Estimated by a model fitted to DFT

When Pnma ScAlO3(001) on Pnma Sr3SiO(100) is calculated with estimated r²SCAN+rVV10, the work of separation is 1 J/m².